This document contains no calculations or measurements, only machine-learned estimates of what each named method would give. Some random noise has been added.

With ML-HSE06, the total binding energy for the BeAs2V cluster in Ge (remark: all defects neutral) is 3.6 eV.
Turning to a pair of adjacent defects in Ge (Fd-3m) comprising an extra Zn atom between lattice sites and substitutional Cu on the Ge site, the ML-HSE06 complex binding energy (sum of the two neutral formation energies minus that of the neutral pair) amounts to about 2.0 eV.
Within the ML-HSE06 approximation, the pair binding energy (energy of the isolated neutral defects minus that of the neutral pair) for Cd substituting for Ge and the C-on-Ge substitution in adjacent positions in the SiGe lattice takes the value 0.4 eV.
Applied to a pair of adjacent defects in germanium comprising vanadium on a host lattice site and a single W atom replacing Ge (remark: all defects neutral), ML-HSE06 gives the pairwise binding energy as 1.7 eV.
[ML-HSE06] The total binding energy (fully separated minus clustered, neutral charge states throughout) for a vacant site bordered by three C in substitutional positions in Si (Fd-3m) is 1.7 eV.
